ML-r2SCAN meta-GGA gives V2Cu2GeSi [P4mm] a reflectivity at the bottom of the spectral dip of 47 %. ML-r2SCAN meta-GGA gives strontium hafnium phosphide (SrHfP2) [R3m] a reflectivity at the bottom of the spectral dip of 25 %.